# Estimates from a network trained on simulations for real and hypothetical materials

[ML-r²SCAN+rVV10 with HSE06 band edges] Rh (001) bonded to ilmenite-type MgTiO3 (10−14): n-type Schottky barrier = 1.55 eV
[ML-r²SCAN+rVV10 with HSE06 band edges] Ta (110) bonded to Ga2O3 (010) (β-gallia type): n-type Schottky barrier = 0.47 eV
[ML-r²SCAN+rVV10 with HSE06 band edges] Ru (0001) bonded to rhombohedral perovskite-type LaAlO3 (10−14): n-type Schottky barrier = 1.75 eV
[ML-r²SCAN+rVV10 with HSE06 band edges] Ir (001) bonded to rutile-type ZnF2 (110): n-type Schottky barrier = 2.16 eV
[ML-r²SCAN+rVV10 with HSE06 band edges] Os (0001) bonded to scheelite-type BaWO4 (101): n-type Schottky barrier = 2.52 eV
[ML-r²SCAN+rVV10 with HSE06 band edges] W (110) bonded to ilmenite-type ZnTiO3 (10−14): n-type Schottky barrier = 1.16 eV
[ML-r²SCAN+rVV10 with HSE06 band edges] TiN(001) on HfO2(100) (polar orthorhombic hafnia structure): n-type Schottky barrier = 1.58 eV
[ML-r²SCAN+rVV10 with HSE06 band edges] Au (111) bonded to Ca-terminated orthorhombic perovskite-type CaSnO3 (010): n-type Schottky barrier = 1.62 eV
[ML-r²SCAN+rVV10 with HSE06 band edges] Os (0001) bonded to TiO2 (110) (brookite type): n-type Schottky barrier = 0.59 eV
[ML-r²SCAN+rVV10 with HSE06 band edges] Ce(111) on HfO2(001) (tetragonal zirconia structure): n-type Schottky barrier = 1.39 eV
[ML-r²SCAN+rVV10 with HSE06 band edges] CoAl (110) bonded to zircon-type ScPO4 (100): n-type Schottky barrier = 2.09 eV
[ML-r²SCAN+rVV10 with HSE06 band edges] Pt (111) bonded to lithium niobate-type LiNbO3 (11−20): n-type Schottky barrier = 1.52 eV
[ML-r²SCAN+rVV10 with HSE06 band edges] Rh (001) bonded to zircon-type ScPO4 (100): n-type Schottky barrier = 2.53 eV
[ML-r²SCAN+rVV10 with HSE06 band edges] V (110) bonded to scheelite-type LiYF4 (112): n-type Schottky barrier = 3.50 eV
[ML-r²SCAN+rVV10 with HSE06 band edges] Cu (001) bonded to lithium niobate-type LiTaO3 (11−20): n-type Schottky barrier = 1.25 eV
[ML-r²SCAN+rVV10 with HSE06 band edges] K (110) bonded to thortveitite-type Y2Si2O7 (110): n-type Schottky barrier = 1.23 eV